# Surrogate-model predictions (not first-principles results)

At the ML-r²SCAN level, the Ca-Pt-Ga compound CaPtGa5 (P4/mmm) shows a reflectance at 450 nm of 63.6 %.
At the ML-r²SCAN level, the Eu-Ag-Al compound Eu8Ag3Al2 (C2/m) shows a reflectance at 450 nm of 47.5 %.
At the ML-r²SCAN level, Hf4Mn3Zn (Pmmm) shows a reflectance at 450 nm of 44.8 %.
According to ML-r²SCAN, the Sr-Pd-Al compound Sr2Pd7Al12 (P-6) has a reflectance at 450 nm of 51.2 %.
According to ML-r²SCAN, the Ba-Ir-In compound BaIrIn3 (Pnma) has a reflectance at 450 nm of 47.9 %.
At the ML-r2SCAN+rVV10 level, terbium niobium nitride (TbNbN) (I4/mmm) shows a reflectance at 450 nm of 45.6 %.
According to ML-r2SCAN+rVV10, Zr6SbSe5 (C2/m) has a reflectance at 450 nm of 36.4 %.
According to ML-r²SCAN, ZrNbSi2 (P21/c) has a reflectance at 450 nm of 45.7 %.
According to ML-r²SCAN, Sc4Be12Zn3Cu3Pd (Pm) has a reflectance at 450 nm of 48.6 %.
At the ML-r²SCAN level, the Ti-Ta-Pt compound Ti2TaPt (Ama2) shows a reflectance at 450 nm of 59.4 %.
According to ML-r²SCAN, lanthanum copper germanide (La3Cu2Ge3) (Cmcm) has a reflectance at 450 nm of 45.2 %.
At the ML-r²SCAN level, the Ca-Pd-V compound Ca2Pd7V12 (P-6) shows a reflectance at 450 nm of 54.6 %.
According to ML-r²SCAN, calcium platinum bismuth silicide (Ca2Pt7BiSi3) (I-4m2) has a reflectance at 450 nm of 49.8 %.
At the ML-r²SCAN level, CaLa2Mg (P-1) shows a reflectance at 450 nm of 62.7 %.
According to ML-r²SCAN, the Y-Al-Zn-Cu compound Y2Al9Zn9Cu4 (P3m1) has a reflectance at 450 nm of 67.6 %.
According to ML-r²SCAN, the Ti-Pd-Zn-In compound TiPd4Zn2In (P4/mmm) has a reflectance at 450 nm of 53.4 %.